Rough figures, taken from calculations and perturbed at random

A defect pair of a substitutional tin impurity at the gallium site and a substitutional arsenic impurity at the nitrogen site (Sn_Ga–As_N) in wurtzite gallium nitride was studied in approximate hybrid DFT (HSE06), where its pairing energy for neutral pair from neutral constituents (energy cost of separating the pair) equals 0.05 eV.

Within approximate hybrid DFT (HSE06), a defect pair of a substitutional tin impurity at the hafnium site and a substitutional tin impurity at the hafnium site (Sn_Hf–Sn_Hf) in baddeleyite-type hafnium oxide is found to have a pairing energy for Sn_Hf^× + Sn_Hf^× -> (Sn_Hf–Sn_Hf)^× (energy cost of separating the pair) of -0.11 eV.

Within approximate hybrid DFT (HSE06), a defect pair of interstitial hydrogen and a substitutional titanium impurity at the aluminum site (H_i–Ti_Al) in corundum (alumina) is found to have a pairing energy for Ti_Al^× + H_i′ -> (Ti_Al–H_i)′ (energy cost of separating the pair) of 1.06 eV.

Within approximate hybrid DFT (HSE06), a defect pair of a substitutional boron impurity at the silicon site and a substitutional aluminum impurity at the silicon site (B_Si–Al_Si) in 4H-silicon carbide is found to have an ε(-1/0) − E_v of 0.77 eV.